Estimated by a model fitted to DFT

Compound  System  Method  Energy released by the reaction F_O(+1) + Be_i(+2) → F_O–Be_i(+3) [eV]
rock-salt MgO  fluorine on the oxygen site next to a Be_i interstitial  ML-estimated HSE06  -0.94